Compound	Symmetry	Method	Remark	Result
(100) CaNiO2 surface	P-42_1m	ML-r²SCAN	-	ionization energy 4.4 eV
β-Ga0.75Al1.25O3/β-Ga1.75In0.25O3 heterojunction, pseudomorphic on β-Al1.5In0.25Ga0.25O3(010)	-	an ML model of a dielectric-dependent hybrid with spin–orbit coupling	this method failed a lab check	electron barrier from the first layer into the second -1.6 eV